ML-r2SCAN+rVV10 predicts that GaSc$_7$Cs$_8$Ge$_8$Te$_{24}$ (#11) has an effective mass of electrons of 0.64 m₀.
ML-DFT-r2SCAN predicts that melt-quenched amorphous Si$_{22.8}$Sc$_{10.6}$Al$_{4.6}$O$_{49.7}$N$_{12.4}$ (remark: a learned potential made the glass) has an estimated band gap E$_g$ including band-tail states of 3.37 eV.
ML-DFT-r2SCAN predicts that CuHf$_2$As$_2$O$_8$(011) (#2) (from the bulk band edges) has a valence band maximum below the vacuum level of 6.38 eV.
an ML model of a dielectric-dependent hybrid with spin–orbit coupling gives a Ba$_{0.5}$Pb$_{0.5}$TiO$_3$/KNbO$_3$ heterostructure grown on Ba$_{0.5}$Sr$_{0.5}$TiO$_3$(001) (remark: this method failed a lab check) a band offset VBM(first layer) − VBM(second layer) of 0.84 eV.
ML-r2SCAN with HSE06 band edges predicts that an oxygen antisite on the silicon site in Cd$_2$SiO$_4$ (#62) (remark: further charges may be stable) has an acceptor ionization energy (-1/0) of 2.48 eV.
ML-HSE06 on a learned potential's paths gives aluminum vacancy migration in AlPO$_4$ (#12) (ion charge: 3, path: the easiest) an activation barrier for hopping of 1.77 eV.
ML-r2SCAN+rVV10 with HSE06 band edges predicts that the Pd(100)/Li$_3$N(11-20) interface (remark: this method failed a lab check) has a Φ$_{Bn}$ of 0.83 eV.
ML-DFT-r2SCAN predicts that melt-quenched amorphous Si$_{27.4}$Mg$_{15.4}$O$_{30.9}$N$_{26.3}$ (remark: a learned potential made the glass) has a static dielectric constant of 8.4.
ML-r2SCAN with HSE06 band edges predicts that the TiRu–diamond(110) interface (remark: this method failed a lab check) has a Φ$_{Bn}$ of 4.35 eV.
ML-DFT-r2SCAN gives amorphous SiO2/HfO2 with an oxide layer of 75% Li and 25% Bi (remark: a learned potential made the glass; this method failed a lab check; the HfO2 is largely crystalline) a ΔV$_T$ of -1.014 V.
ML-DFT-r2SCAN predicts that AlGaMgO$_4$(211) (#74) has a surface energy σ of 1.85 J m⁻².
ML-DFT-r2SCAN predicts that amorphous Sb10Te80S10 (remark: a learned potential made the glass) has a static dielectric constant of 38.7.